In place of calculations or measurements, all entries below give a machine-learned model's estimate of what the named method would yield. Some random noise has been added.

The ML-estimated HSE06 data give the pairing energy (neutral defects, positive means attraction) for the tellurium-sodium pair (Te_S–Na_i) in zinc-blende ZnS (No. 216) as 0.8 eV.
ML-estimated HSE06 predicts the binding energy (positive if they attract) (between neutral defects) for a Li–Co defect pair (Li$_{\mathrm{B}}$–Co$_{\mathrm{B}}$) in hexagonal BN to be about 1.7 eV.
At the ML-estimated HSE06 level, the binding energy of the complex (positive means attraction) for neutral defects for the La–Ru complex (La_Sc–Ru_i) in cubic Sc2O3 is about 0.41 eV.
Within ML-estimated HSE06, the binding energy for neutral pair from neutral constituents (positive = bound) for C(O)-F(O) in HfZrO4 (Pc, #7, ordered alloy phase) comes to 3.1 eV.
Entry for the C_i-Cu_i complex in AlAs (aluminum arsenide): ML-estimated HSE06 binding energy (positive if they attract) (between neutral defects) = 1.8 eV.
[ML-estimated HSE06] The binding energy of the complex (neutral pair from neutral constituents, > 0 is attractive) for hydrogen at the oxygen position complexed with arsenic at the oxygen position (H_O–As_O) in alpha-quartz SiO2 is 0.7 eV.
In ML-estimated HSE06, the binding energy (positive if they attract) (between neutral defects) associated with the Sr<sub>Ti</sub>–Sc<sub>i</sub> center in rutile (titanium(IV) oxide) is 4.48 eV.
